Rough figures, taken from calculations and perturbed at random

Crystal; Symmetry; System; Functional; Remark; Result
2H-MoS2; P63/mmc; C on S's site next to Re on Mo's site; approximate HSE06; -; (+/0) level relative to the valence band maximum -0.61 eV
cassiterite (tin dioxide); -; N_O-Ta_Sn associate; approximate HSE06; -; (+/0) level relative to the valence band maximum 1.59 eV
HfO2; Pca21; Si on Hf's site next to Ti on Hf's site; approximate HSE06; Si_Hf–Ti_Hf(-4) may not be converged; (3-/4-) level relative to the valence band maximum 5.37 eV
monoclinic zirconium dioxide; P21/c; N_O-Sr_Zr associate; approximate HSE06; "N_O–Sr_Zr(0) has rearranged away from the named sites; the host may rearrange around N_O–Sr_Zr(0)"; (2+/0) level relative to the valence band maximum 1.52 eV
rhombohedral LAO; R-3c; Mg_Al; approximate HSE06; -; (+/0) level relative to the valence band maximum -0.24 eV
beta-silicon nitride; -; O_N-V_N associate; approximate HSE06; "O_N–v_N(+4) may not be converged; at or just beyond a band edge in HSE06"; (4+/2+) level relative to the valence band maximum 0.13 eV
wurtzite aluminum nitride; -; V_Al-V_N associate; approximate HSE06; -; (+/0) level relative to the valence band maximum 2.13 eV
c-indium(III) oxide; -; C_O-Si_In associate; approximate HSE06; "C_O–Si_In(+3) has rearranged away from the named sites; at or just beyond a band edge in HSE06"; (3+/0) level relative to the valence band maximum 2.78 eV
zinc blende boron arsenide; -; V_B-H_i associate; approximate HSE06; -; (-/2-) level relative to the valence band maximum 0.85 eV
alpha-Al2O3; R-3c; C on O's site next to F on O's site; approximate HSE06; C_O–F_O(-1) has rearranged away from the named sites; (0/-) level relative to the valence band maximum 5.05 eV
sinoite (disilicon dinitride oxide); -; N_O-V_O associate; approximate HSE06; at or just beyond a band edge in HSE06; (2-/3-) level relative to the valence band maximum 7.04 eV
diamond cubic silicon; -; B_Si-C_i associate; approximate HSE06; -; (+/0) level relative to the valence band maximum 0.16 eV